# ML estimates (not first-principles results)

With ML-r2SCAN meta-GGA, we obtain for Ba6CaCuTe6SO20 (space group C2/m) a hole eff. mass of 14 m_e.

Calculations on Na2Ni2Se3S (space group P3m1) with ML-r2SCAN meta-GGA yield an average electron effective mass of 0.5 m_e.